This document contains no calculations or measurements, only machine-learned estimates of what each named method would give. Some random noise has been added.

The table lists the ML-predicted HSE06 defect binding energy (pair and separate parts all uncharged, positive means bound) for an interstitial Pd atom and a single Zr atom replacing Ge side by side in germanium as about 1.65 eV.
For the Fe interstitial where ZrNi2Ga meets SiGe(001) (remark: an idealized interface), the segregation energy at the ML-predicted r2SCAN level of theory is -3.4 eV.
With exchange and correlation described by ML-predicted r2SCAN, the work of separation (relaxed separated slabs minus the joined interface, per unit area, with the impurity on its preferred side) for TiN(001) in contact with α-MoB-type MoB(112) across an interface containing B impurities at 5.2e14 cm⁻² (remark: not checked against measurements) is 1.7 J/m².
In the case of a monovacancy with two Al and one In substituted in its first shell in Si (remark: all defects neutral), the total vacancy-dopant binding energy from ML-predicted HSE06 is 3.9 eV.
For the Al(111)/B-ended aluminium diboride-type TaB2(0001) interface after the addition of an amount of C equivalent to 0.11 ML (remark: this method has passed no lab check, and failed one on pairs that react), the relaxed separation work (lower of the values for leaving the impurity on the film or on the substrate) expected from ML-predicted r2SCAN+rVV10 is 2.5 J/m2.
Entry for the 1NN complex of the Li_Ga substitutional defect with the Ag interstitial in Ga2O3: ML-predicted HSE06 pair binding energy (energy of the isolated neutral defects minus that of the neutral pair) = 4.7 eV.
The value we adopt for the ML-predicted r2SCAN segregation energy (final minus initial energy as the dopant leaves the semiconductor interior for the best interface site) of F at an interstitial site at an interface site in the NiGe/Ge(001) stack (remark: an idealized interface) is -0.8 eV.
For a system consisting of a dopant-vacancy complex of composition C4V in Ge, the ML-predicted HSE06 total neutral-cluster binding energy is about 0.75 eV.
The neutral-pair binding energy (positive when the pair is more stable than its separate neutral parts) obtained with ML-predicted HSE06 for a pair of adjacent defects in wurtzite ZnO comprising Ge substituting for Zn and a single Zn interstitial is 0.0 eV.
Using ML-predicted r2SCAN+rVV10, we find that the relaxed work of separation for Au(001) on IrSi(011) (MnP structure) with S at 1/2 monolayer coverage trapped beneath the film (remark: this method has passed no lab check, and failed one on pairs that react) is 0.9 J/m².
